# Surrogate-model predictions for materials that may not exist

BiLi₂SbSe₄ [P2₁/m] | ML-HSE06 with spin-orbit coupling where it matters, averaged at 300 K, over all directions | average effective mass of holes with the HSE06 hybrid functional: 0.54 mₑ
double perovskite Ba₂NbO₆Tm | ML-r2SCAN | κ_L (avg., isotopically pure, 300 K, r2SCAN-BTE): 4.6 W m⁻¹ K⁻¹
amorphous Si80Ta16Ti4 oxide | ML-r2SCAN (remark: a learned potential made the glass) | estimated bandgap energy with band tails included: 4.13 eV
Al₂Ca₂Hf₂O₉ [Pbcn], lithium-on-calcium substitution (Li_{Ca}) | ML-DD-RSH-CAM (remark: further charges may be stable) | transition level ε(+1/0) measured from the VBM: 1.27 eV
xenotime-type AsGdO₄, carbon-on-arsenic substitution (C_{As}) | ML-HSE06 (remark: further charges may be stable) | transition level ε(0/−1) measured from the VBM: 1.70 eV
CuZn(110) on LaScO3(010) (orthorhombic perovskite structure) | ML-r²SCAN+rVV10 with HSE06 band edges | barrier height Φ_Bn: 3.01 eV
a-Si₂₁.₅Ge₉Sr₄.₂O₆₅.₃ | an ML model of a learned potential | mass density (ρ): 2.77 g/cc
Br₂CdI₃Tl₃ [C2/m] | ML-r²SCAN+rVV10 | estimated band-gap energy: 2.37 eV
F₄Pd [Fdd2], palladium-site vacancy (V_{Pd}) | ML-HSE06 (remark: further charges may be stable) | transition level ε(+1/0) measured from the VBM: 0.81 eV
junction between ZnₓCd₁₋ₓTe (x = 0.0625) and InSb, strained to Hg₀.₅₆₂₅Cd₀.₄₃₇₅Te (001) | ML-HSE06 + spin-orbit coupling (remark: this method failed a lab check) | conduction band offset (second layer relative to the first layer): -0.47 eV
fcc Au (111) on top of monoclinic La₂Si₂O₇ (100) | ML-r²SCAN+rVV10 with HSE06 band edges (remark: this method failed a lab check) | barrier height Φ_Bn: 4.64 eV
CaLa₄S₅ [C2/m] | ML-r²SCAN+rVV10 | ΔH_f: -2.45 eV/atom